BaSe3 (100) with a SiC (110) [F-43m] overlayer, lattice match 2 by ML-r2SCAN+rVV10 with HSE06 band edges → valence band offset E_v(film) − E_v(substrate) -0.76 eV
Pm-3m SrZrO3(100) on Cmcm InI(001) by ML-r2SCAN+rVV10 with HSE06 band edges → valence band offset E_v(film) − E_v(substrate) -2.24 eV
Si (110) with a cubic CdS (111)A overlayer by ML-r2SCAN+rVV10 with HSE06 band edges → valence band offset E_v(film) − E_v(substrate) -1.31 eV
Cu2ZnGeS4 (110) with a SiO2 (101) [P41212] overlayer by ML-r2SCAN+rVV10 with HSE06 band edges → valence band offset E_v(film) − E_v(substrate) -3.41 eV
P42/mnm GeO2(110) on I-42d MgSiAs2(110) by ML-r2SCAN+rVV10 with HSE06 band edges → valence band offset E_v(film) − E_v(substrate) -2.76 eV
K2PtCl4 (100) with a Na2Se (111) overlayer by ML-r2SCAN+rVV10 with HSE06 band edges → valence band offset E_v(film) − E_v(substrate) 1.24 eV
CuInS2 (110) with a Si3Ge (112) [diamond structure (110)] overlayer, lattice match 2 by ML-r2SCAN+rVV10 with HSE06 band edges → valence band offset E_v(film) − E_v(substrate) 0.80 eV
P3221 SiO2(10-10) on Cmc21 Sr2Nb2O7(010) by ML-r2SCAN+rVV10 with HSE06 band edges → valence band offset E_v(film) − E_v(substrate) -0.24 eV
P4mm BaTiO3(110) on Pmn21 Te2SO7(110), fit 3 by ML-r2SCAN+rVV10 with HSE06 band edges → valence band offset E_v(film) − E_v(substrate) 0.36 eV
FeS2 (100) with a SrS (100) overlayer by ML-r2SCAN+rVV10 with HSE06 band edges → valence band offset E_v(film) − E_v(substrate) 0.27 eV
KI (100) with a Sb2Te3 (0001) overlayer by ML-r2SCAN+rVV10 with HSE06 band edges → valence band offset E_v(film) − E_v(substrate) 1.38 eV
Pnma PrScO3(100) on P21/m In6S7(101), fit 2 by ML-r2SCAN+rVV10 with HSE06 band edges (remark: 4f levels left out) → valence band offset E_v(film) − E_v(substrate) -2.46 eV
GeAs2Se4 (0001) [R-3m] with an InSe (0001) [P-6m2] overlayer by ML-r2SCAN+rVV10 with HSE06 band edges → valence band offset E_v(film) − E_v(substrate) -0.45 eV
Fm-3m CeO2(110) on I4/mmm K2MgH4(001), fit 2 by ML-r2SCAN+rVV10 with HSE06 band edges → valence band offset E_v(film) − E_v(substrate) -1.40 eV
BaO (100) with a CsCuO (110) overlayer by ML-r2SCAN+rVV10 with HSE06 band edges → valence band offset E_v(film) − E_v(substrate) 0.72 eV
RbO (011) with a ScNbO4 (11-1) overlayer by ML-r2SCAN+rVV10 with HSE06 band edges → valence band offset E_v(film) − E_v(substrate) -4.00 eV
CeO2 (110) with a LaCuOSe (102) overlayer by ML-r2SCAN+rVV10 with HSE06 band edges → valence band offset E_v(film) − E_v(substrate) 2.38 eV
BeO (11-20) with a ScF3 (110) overlayer by ML-r2SCAN+rVV10 with HSE06 band edges → valence band offset E_v(film) − E_v(substrate) -2.53 eV
AlGaN2 (010) [wurtzite (10-10)] with a MgSb2O6 (001) overlayer by ML-r2SCAN+rVV10 with HSE06 band edges → valence band offset E_v(film) − E_v(substrate) -0.87 eV
InSb (110) with a K2Se (111) overlayer by ML-r2SCAN+rVV10 with HSE06 band edges → valence band offset E_v(film) − E_v(substrate) -0.51 eV
SnSe2 (0001) with an Y2O3 (110) overlayer by ML-r2SCAN+rVV10 with HSE06 band edges → valence band offset E_v(film) − E_v(substrate) -0.19 eV
SiGe (110) with a t-HfO2 (100) overlayer by ML-r2SCAN+rVV10 with HSE06 band edges → valence band offset E_v(film) − E_v(substrate) -4.59 eV
Sr3GeO (010) with a Ca2Sn (001) overlayer by ML-r2SCAN+rVV10 with HSE06 band edges → valence band offset E_v(film) − E_v(substrate) 0.22 eV
ZnCN2 (110) with a Cu3NbS4 (110) overlayer by ML-r2SCAN+rVV10 with HSE06 band edges → valence band offset E_v(film) − E_v(substrate) 1.32 eV